Estimates for ideal, clean interfaces

TiAl (101)/Zr-ended ZrB2 (0001) interface by ML-r2SCAN+rVV10 (remark: this method has passed no lab check, and failed one on pairs that react) => interfacial work of separation 3.82 J/m^2
rhombohedral RbHoSe2 (10-14) deposited on rhombohedral GeTe (11-20) by ML-r2SCAN+rVV10 => interfacial work of separation 0.46 J/m^2
Fm-3m Ag(110) on Im-3m Na(110) by ML-r2SCAN+rVV10 => interfacial work of separation 1.24 J/m^2
L12 TmIn3 (100) deposited on cubic NaBr (110) by ML-r2SCAN+rVV10 (remark: this method failed a lab check: work of separation) => interfacial work of separation 0.52 J/m^2